Formula, Space group, System, Functional, Valence band maximum below the vacuum level [eV]
Cs2Li2CoO4(001) slab, "P-1, No. 2", from the bulk band edges, ML-r²SCAN+U, 2.95